Estimates for ideal, clean interfaces

At the ML-r2SCAN+rVV10 level, tetragonal Na$_2$HgO$_2$(001) covered by pyroxene-type BiGaO$_3$(001) shows a work per unit area to separate the interface into two free surfaces of 0.4 J/m^2.
According to ML-r2SCAN+rVV10, hexagonal Hf(0001) covered by tetragonal TiAl$_3$(001) has a work per unit area to separate the interface into two free surfaces of 4.18 J/m^2.
According to ML-r2SCAN+rVV10, cubic TmMg(110) covered by rhombohedral Y$_2$C(0001) has a work per unit area to separate the interface into two free surfaces of 1.93 J/m^2.
According to ML-r2SCAN+rVV10, cubic Mg$_3$NF$_3$(100) covered by cubic InAs(110) has a work per unit area to separate the interface into two free surfaces of 0.51 J/m^2.
At the ML-r2SCAN+rVV10 level, bcc Na(110) covered by orthorhombic YGe$_3$(001) shows a work per unit area to separate the interface into two free surfaces of 1.13 J/m^2.
According to ML-r2SCAN+rVV10, Ce(111) in contact with Sc-terminated ScB$_2$(11$\bar{2}$1) (remark: this method has passed no lab check, and failed one on pairs that react) has a reversible work per unit area to separate the interface into two free surfaces of 2.12 J/m^2.
According to ML-r2SCAN+rVV10, Ta(110) on TaN-ended Ta2N(11−21) (ε-Fe2N structure) (remark: this method has passed no lab check, and failed one on pairs that react) has a reversible work per unit area to separate the interface into two free surfaces of 4.59 J/m^2.
According to ML-r2SCAN+rVV10, tetragonal Ba$_2$ZnN$_2$(001) covered by orthorhombic YSi(001) (remark: this method failed a lab check: work of separation) has a work per unit area to separate the interface into two free surfaces of 1.31 J/m^2.